amorphous B49In43Mg8 oxide by ML-r2SCAN+rVV10 (remark: a learned potential made the glass) => mass density ρm 4.7 g cm⁻³
Y2CoInC (space group P4/mmm, tetragonal) by ML-r2SCAN => predicted energy band gap 0.0 eV
VCrIrPt (space group Pmmm, orthorhombic), (122) surface by ML-LDA => workfunction 5.1 eV
amorphous In98Si2 oxide by ML-r2SCAN+rVV10 (remark: a learned potential made the glass) => formation energy relative to the pure elements -1.8 eV per atom
2L-In2Te5 (SG 15) by ML-r2SCAN+rVV10 (remark: this method failed a lab check) => interlayer separation energy 0.28 J/m²
Ca2Mn3Ga4Cu6O20 (space group P3m1, trigonal) by ML-r2SCAN+U and HSE06 => total (electronic + ionic) dielectric constant 15
Si6Ga2O (space group Fm-3m), (110) surface, from the bulk band edges by ML-r2SCAN => VBM depth below vacuum 4.9 eV
ZnAl31As31Po (space group R3m, rhombohedral), (10-10) surface by ML-r2SCAN => VBM depth below vacuum 5.4 eV
amorphous Al2O3 with a BeSc metal gate by ML-r2SCAN (remark: a learned potential made the glass; this method failed a lab check) => WF_eff 3.4 eV
In6TeO12 (space group R-3), F on O's site by ML-HSE06 (remark: further charges may be stable) => ε(1+/0) − Ev 2.9 eV
Ca6HfMg2In3 (space group Cmc21, orthorhombic), point defect V_Mg (q = 0), in the magnesium-rich limit by ML-r2SCAN => formation energy 0.7 eV
ScHf2VO8 (space group Immm, orthorhombic), (100) surface by ML-r2SCAN => specific surface energy 0.8 J/m²
Mg2SnSiP4 (space group I-4, tetragonal), point defect Ni_Sn by ML-r2SCAN with HSE06 band edges (remark: further charges may be stable) => ε(0/1-) − Ev 0.9 eV
Ba24SrHf5O36 (space group P-3, trigonal) by ML-r2SCAN0 => heat of formation -3.1 eV per atom
CaMn2As2 (space group I4/mmm, tetragonal), point defect V_Ca by ML-HSE06 (remark: further charges may be stable) => ε(0/1-) − Ev 0.1 eV
Cd3ZnTe4 (space group I-42m), (102) surface, from the bulk band edges by ML-HSE06 => VBM depth below vacuum 5.7 eV